Learned estimates of DFT results for possibly hypothetical materials:

Formula, Method, Remark, Result
Fm3̄m NaCl (100)/P6₃/mmc MoTe₂ (0001) junction, ML-r²SCAN+rVV10 with HSE06 band edges, -, VBM of NaCl relative to MoTe₂ -2.5 eV
"Pmc2₁ AlGaN₂ (010) [wurtzite (10-10)]/F4̄3m GaAs (111)B junction, lattice match 2", ML-r²SCAN+rVV10 with HSE06 band edges, -, VBM of AlGaN₂ relative to GaAs -1.8 eV
P3̄1m BaSb₂O₆ (101̄1)/R3̄c AlF₃ (0001) junction, ML-r²SCAN+rVV10 with HSE06 band edges, -, VBM of BaSb₂O₆ relative to AlF₃ 2.8 eV
P4/nmm LiOH(001) on P2/c YTaO4(11-1), ML-r²SCAN+rVV10 with HSE06 band edges, -, VBM of LiOH relative to YTaO₄ 0.0 eV
"P3̄m1 Nd₂O₂Se (0001)/Pm3̄m SrTiO₃ (100) junction, lattice match 2", ML-r²SCAN+rVV10 with HSE06 band edges, 4f levels left out, VBM of Nd₂O₂Se relative to SrTiO₃ 1.6 eV
P3̄c1 Mg₄Nb₂O₉ (0001)/P4₂/mnm MgF₂ (110) junction, ML-r²SCAN+rVV10 with HSE06 band edges, -, VBM of Mg₄Nb₂O₉ relative to MgF₂ 3.9 eV
"Fm3̄m PbS (110)/C2/c PrNbO₄ (110) junction, lattice match 2", ML-r²SCAN+rVV10 with HSE06 band edges, 4f levels left out, VBM of PbS relative to PrNbO₄ 2.6 eV
Fd3̄m Ge (100)/F4̄3m CdS (100) junction, ML-r²SCAN+rVV10 with HSE06 band edges, -, VBM of Ge relative to CdS 1.9 eV
"Fm3̄m PbS (100)/F4̄3m AgI (110) junction, lattice match 3", ML-r²SCAN+rVV10 with HSE06 band edges, -, VBM of PbS relative to AgI 0.8 eV
Fdd2 Sr₃P₄ (010)/Pm3̄m BaSnO₃ (100) junction, ML-r²SCAN+rVV10 with HSE06 band edges, -, VBM of Sr₃P₄ relative to BaSnO₃ 2.8 eV
C2/m MgMoO4(010) on Pnma MoO3(100), ML-r²SCAN+rVV10 with HSE06 band edges, -, VBM of MgMoO₄ relative to MoO₃ 1.7 eV
P21/c SrNb2O6(101) on Fm-3m BaO(100), ML-r²SCAN+rVV10 with HSE06 band edges, -, VBM of SrNb₂O₆ relative to BaO -1.9 eV